# Values estimated by a neural network for possibly hypothetical materials (not simulated directly)

| compound | method | remark | result |
|---|---|---|---|
| InP₀.₈₁₂₅As₀.₁₈₇₅/GaAs interface, coherently strained to (001)-oriented GaSb | ML-HSE06 with spin–orbit coupling | this method failed a lab check | band offset VBM(InAs₀.₁₈₇₅P₀.₈₁₂₅) − VBM(GaAs) -0.50 eV |
| Si/Al₀.₆₈₇₅In₀.₃₁₂₅As interface, coherently strained to (001)-oriented AlAs₀.₇₅P₀.₂₅ | ML-HSE06 with spin–orbit coupling | this method failed a lab check | band offset VBM(Si) − VBM(In₀.₃₁₂₅Al₀.₆₈₇₅As) 0.03 eV |
| ZnTe₀.₃₁₂₅Se₀.₆₈₇₅/Ga₀.₉₃₇₅Al₀.₀₆₂₅As interface, coherently strained to (001)-oriented Si₀.₅Ge₀.₅ | ML-HSE06 with spin–orbit coupling | this method failed a lab check | band offset VBM(ZnSe₀.₆₈₇₅Te₀.₃₁₂₅) − VBM(Al₀.₀₆₂₅Ga₀.₉₃₇₅As) -0.30 eV |
| Zn0.5Cd0.5Se/GaAs0.3125Sb0.6875 on InP(001) | ML-HSE06 with spin–orbit coupling | this method failed a lab check | band offset VBM(Zn₀.₅Cd₀.₅Se) − VBM(GaAs₀.₃₁₂₅Sb₀.₆₈₇₅) -1.43 eV |
| Si0.09375Ge0.90625/GaAs0.75P0.25 on GaAs(110) | ML-HSE06 with spin–orbit coupling | this method failed a lab check | band offset VBM(Si₀.₀₉₃₇₅Ge₀.₉₀₆₂₅) − VBM(GaAs₀.₇₅P₀.₂₅) 0.61 eV |
| AlSb₀.₆₂₅As₀.₃₇₅/In₀.₃₇₅Al₀.₆₂₅As₀.₈₁₂₅Sb₀.₁₈₇₅ interface, coherently strained to (001)-oriented In₀.₅₆₂₅Ga₀.₄₃₇₅As | ML-HSE06 with spin–orbit coupling | this method failed a lab check | band offset VBM(AlAs₀.₃₇₅Sb₀.₆₂₅) − VBM(In₀.₃₇₅Al₀.₆₂₅As₀.₈₁₂₅Sb₀.₁₈₇₅) 0.20 eV |
| Al₀.₅₆₂₅Ga₀.₄₃₇₅As₀.₉₃₇₅P₀.₀₆₂₅/In₀.₀₆₂₅Al₀.₄₃₇₅Ga₀.₅As interface, coherently strained to (110)-oriented GaAs | ML-HSE06 with spin–orbit coupling | this method failed a lab check | band offset VBM(Al₀.₅₆₂₅Ga₀.₄₃₇₅As₀.₉₃₇₅P₀.₀₆₂₅) − VBM(In₀.₀₆₂₅Al₀.₄₃₇₅Ga₀.₅As) -0.14 eV |
| Ge₀.₂₅Si₀.₇₅/Ge₀.₈₁₂₅Si₀.₁₈₇₅ interface, coherently strained to (001)-oriented Si | ML-HSE06 with spin–orbit coupling | this method failed a lab check | band offset VBM(Si₀.₇₅Ge₀.₂₅) − VBM(Si₀.₁₈₇₅Ge₀.₈₁₂₅) -0.59 eV |
| InP₀.₈₇₅As₀.₁₂₅/Al₀.₃₇₅In₀.₆₂₅P interface, coherently strained to (001)-oriented GaAs | ML-HSE06 with spin–orbit coupling | this method failed a lab check | band offset VBM(InAs₀.₁₂₅P₀.₈₇₅) − VBM(In₀.₆₂₅Al₀.₃₇₅P) 0.41 eV |
| GaP₀.₄₃₇₅As₀.₅₆₂₅/Ga₀.₁₂₅In₀.₈₇₅P interface, coherently strained to (001)-oriented ZnSe | ML-HSE06 with spin–orbit coupling | this method failed a lab check | band offset VBM(GaAs₀.₅₆₂₅P₀.₄₃₇₅) − VBM(In₀.₈₇₅Ga₀.₁₂₅P) 0.18 eV |
| Zn0.5Cd0.5S0.375Se0.625/In0.6875Ga0.3125As0.3125P0.6875 on GaAs(001) | ML-HSE06 with spin–orbit coupling | this method failed a lab check | band offset VBM(Zn₀.₅Cd₀.₅S₀.₃₇₅Se₀.₆₂₅) − VBM(In₀.₆₈₇₅Ga₀.₃₁₂₅As₀.₃₁₂₅P₀.₆₈₇₅) -0.77 eV |
| In₀.₁₂₅Al₀.₃₇₅Ga₀.₅N/GaN interface, coherently strained to (0001)-oriented Al₀.₁₈₇₅Ga₀.₈₁₂₅N | ML-HSE06 with spin–orbit coupling | this method failed a lab check | band offset VBM(In₀.₁₂₅Al₀.₃₇₅Ga₀.₅N) − VBM(GaN) -0.09 eV |
| Si₀.₆₂₅Ge₀.₂₅Sn₀.₁₂₅/Ga₀.₅₆₂₅Al₀.₄₃₇₅As interface, coherently strained to (110)-oriented GaAs | ML-HSE06 with spin–orbit coupling | this method failed a lab check | band offset VBM(Si₀.₆₂₅Ge₀.₂₅Sn₀.₁₂₅) − VBM(Al₀.₄₃₇₅Ga₀.₅₆₂₅As) 0.53 eV |
| GaSb/In₀.₆₂₅Al₀.₃₇₅As₀.₇₅Sb₀.₂₅ interface, coherently strained to (001)-oriented InP | ML-HSE06 with spin–orbit coupling | this method failed a lab check | band offset VBM(GaSb) − VBM(In₀.₆₂₅Al₀.₃₇₅As₀.₇₅Sb₀.₂₅) 0.66 eV |
| CdS/In₀.₅₆₂₅Al₀.₄₃₇₅P₀.₆₂₅Sb₀.₃₇₅ interface, coherently strained to (001)-oriented In₀.₂₅Ga₀.₇₅As | ML-HSE06 with spin–orbit coupling | this method failed a lab check | band offset VBM(CdS) − VBM(In₀.₅₆₂₅Al₀.₄₃₇₅P₀.₆₂₅Sb₀.₃₇₅) -1.62 eV |
| Ga₀.₁₂₅In₀.₈₇₅As/InSb₀.₁₈₇₅As₀.₈₁₂₅ interface, coherently strained to (110)-oriented In₀.₃₁₂₅Al₀.₂₅Ga₀.₄₃₇₅As | ML-HSE06 with spin–orbit coupling | this method failed a lab check | band offset VBM(In₀.₈₇₅Ga₀.₁₂₅As) − VBM(InAs₀.₈₁₂₅Sb₀.₁₈₇₅) -0.33 eV |
| InAs/Cd₀.₃₇₅Mg₀.₆₂₅S₀.₁₈₇₅Se₀.₈₁₂₅ interface, coherently strained to (001)-oriented MgSe | ML-HSE06 with spin–orbit coupling | this method failed a lab check | band offset VBM(InAs) − VBM(Cd₀.₃₇₅Mg₀.₆₂₅S₀.₁₈₇₅Se₀.₈₁₂₅) 1.53 eV |
| Al₀.₈₁₂₅In₀.₁₈₇₅P/In₀.₃₇₅Ga₀.₆₂₅As₀.₂₅P₀.₇₅ interface, coherently strained to (001)-oriented InAs | ML-HSE06 with spin–orbit coupling | this method failed a lab check | band offset VBM(In₀.₁₈₇₅Al₀.₈₁₂₅P) − VBM(In₀.₃₇₅Ga₀.₆₂₅As₀.₂₅P₀.₇₅) -0.38 eV |
| In₀.₁₂₅Ga₀.₈₇₅As₀.₂₅P₀.₇₅/Ga₀.₃₇₅Al₀.₆₂₅As interface, coherently strained to (110)-oriented GaP | ML-HSE06 with spin–orbit coupling | this method failed a lab check | band offset VBM(In₀.₁₂₅Ga₀.₈₇₅As₀.₂₅P₀.₇₅) − VBM(Al₀.₆₂₅Ga₀.₃₇₅As) -0.09 eV |
| Zn0.75Mg0.25Se/In0.75Al0.25As0.0625P0.9375 on Ge(110) | ML-HSE06 with spin–orbit coupling | this method failed a lab check | band offset VBM(Zn₀.₇₅Mg₀.₂₅Se) − VBM(In₀.₇₅Al₀.₂₅As₀.₀₆₂₅P₀.₉₃₇₅) -0.69 eV |
| Ga₀.₅In₀.₅As/Al₀.₃₇₅Ga₀.₆₂₅As₀.₃₇₅Sb₀.₆₂₅ interface, coherently strained to (110)-oriented InP | ML-HSE06 with spin–orbit coupling | this method failed a lab check | band offset VBM(In₀.₅Ga₀.₅As) − VBM(Al₀.₃₇₅Ga₀.₆₂₅As₀.₃₇₅Sb₀.₆₂₅) -0.38 eV |
| Ga₀.₇₅Al₀.₂₅As/Ge₀.₂₅Si₀.₇₅ interface, coherently strained to (110)-oriented GaAs | ML-HSE06 with spin–orbit coupling | this method failed a lab check | band offset VBM(Al₀.₂₅Ga₀.₇₅As) − VBM(Si₀.₇₅Ge₀.₂₅) -0.22 eV |
| AlP/In₀.₂₅Ga₀.₇₅As₀.₉₃₇₅Sb₀.₀₆₂₅ interface, coherently strained to (110)-oriented GaP | ML-HSE06 with spin–orbit coupling | this method failed a lab check | band offset VBM(AlP) − VBM(In₀.₂₅Ga₀.₇₅As₀.₉₃₇₅Sb₀.₀₆₂₅) -1.62 eV |
| GaSb₀.₄₃₇₅As₀.₅₆₂₅/Al₀.₂₅In₀.₇₅As interface, coherently strained to (001)-oriented GaSb | ML-HSE06 with spin–orbit coupling | this method failed a lab check | band offset VBM(GaAs₀.₅₆₂₅Sb₀.₄₃₇₅) − VBM(In₀.₇₅Al₀.₂₅As) 0.51 eV |
| CdTe₀.₇₅S₀.₂₅/Hg₀.₆₈₇₅Cd₀.₁₂₅Mg₀.₁₈₇₅S₀.₀₆₂₅Te₀.₉₃₇₅ interface, coherently strained to (001)-oriented CdTe | ML-HSE06 with spin–orbit coupling | this method failed a lab check | band offset VBM(CdS₀.₂₅Te₀.₇₅) − VBM(Hg₀.₆₈₇₅Cd₀.₁₂₅Mg₀.₁₈₇₅S₀.₀₆₂₅Te₀.₉₃₇₅) -0.26 eV |
| In₀.₇₅Al₀.₂₅As₀.₅P₀.₅/InP₀.₈₇₅As₀.₁₂₅ interface, coherently strained to (001)-oriented InP | ML-HSE06 with spin–orbit coupling | this method failed a lab check | band offset VBM(In₀.₇₅Al₀.₂₅As₀.₅P₀.₅) − VBM(InAs₀.₁₂₅P₀.₈₇₅) 0.04 eV |
| In0.3125Ga0.6875As/Al0.6875Ga0.3125P on GaAs(001) | ML-HSE06 with spin–orbit coupling | this method failed a lab check | band offset VBM(In₀.₃₁₂₅Ga₀.₆₈₇₅As) − VBM(Al₀.₆₈₇₅Ga₀.₃₁₂₅P) 0.84 eV |
| AlSb₀.₂₅P₀.₇₅/GaAs interface, coherently strained to (001)-oriented GaP | ML-HSE06 with spin–orbit coupling | this method failed a lab check | band offset VBM(AlP₀.₇₅Sb₀.₂₅) − VBM(GaAs) -0.31 eV |
| In₀.₃₁₂₅Al₀.₆₈₇₅As₀.₈₇₅Sb₀.₁₂₅/In₀.₇₅Ga₀.₂₅As₀.₃₇₅P₀.₆₂₅ interface, coherently strained to (001)-oriented InP | ML-HSE06 with spin–orbit coupling | this method failed a lab check | band offset VBM(In₀.₃₁₂₅Al₀.₆₈₇₅As₀.₈₇₅Sb₀.₁₂₅) − VBM(In₀.₇₅Ga₀.₂₅As₀.₃₇₅P₀.₆₂₅) 0.08 eV |
| Ga₀.₅In₀.₅P/In₀.₉₃₇₅Al₀.₀₆₂₅Sb interface, coherently strained to (001)-oriented GaAs | ML-HSE06 with spin–orbit coupling | this method failed a lab check | band offset VBM(In₀.₅Ga₀.₅P) − VBM(Al₀.₀₆₂₅In₀.₉₃₇₅Sb) -1.77 eV |
| Al₀.₈₇₅Ga₀.₁₂₅As₀.₃₇₅Sb₀.₆₂₅/In₀.₅Al₀.₀₆₂₅Ga₀.₄₃₇₅As interface, coherently strained to (001)-oriented GaSb | ML-HSE06 with spin–orbit coupling | this method failed a lab check | band offset VBM(Al₀.₈₇₅Ga₀.₁₂₅As₀.₃₇₅Sb₀.₆₂₅) − VBM(In₀.₅Al₀.₀₆₂₅Ga₀.₄₃₇₅As) -0.02 eV |
| MgSe/Cd₀.₈₁₂₅Hg₀.₁₈₇₅S interface, coherently strained to (001)-oriented CdS | ML-HSE06 with spin–orbit coupling | this method failed a lab check | band offset VBM(MgSe) − VBM(Hg₀.₁₈₇₅Cd₀.₈₁₂₅S) -0.35 eV |